To the reader: each result here is what a machine-learned model estimates the named functional would give, not a calculation or measurement. Some random noise has been added.

Q: What is the ML-estimated HSE06 binding energy (positive if they attract) (between neutral defects) for Ba incorporated on the Sn sublattice adjacent to the F interstitial (Ba_Sn–F_i) in rutile SnO2? A: 1.25 eV.
The ML-estimated HSE06 number for the binding energy (neutral pair from neutral constituents, > 0 is attractive) of H on O's site next to interstitial Fe in rutile TiO2 (P42/mnm) is 1.74 eV.
The binding energy (positive if they attract) (between neutral defects) that ML-estimated HSE06 assigns to a Cd-site vacancy next to Sc at an interstitial site in CdTe (cadmium telluride) is 3.81 eV.
The binding energy of the complex for neutral pair from neutral constituents (isolated defects minus complex) that ML-estimated HSE06 assigns to C_{O}-Zn_{Al} in rhombohedral perovskite lanthanum aluminium oxide is about -0.09 eV.
Within ML-estimated HSE06, the binding energy (positive if they attract) (between neutral defects) for the Ta(i)–S(i) center in wurtzite beryllia (P6_3mc) comes to 5.16 eV.
Using ML-estimated HSE06, we find that the pairing energy (isolated defects minus complex) for neutral defects for interstitial Nb next to interstitial Zr in cubic BAs (F-43m) is 1.6 eV.
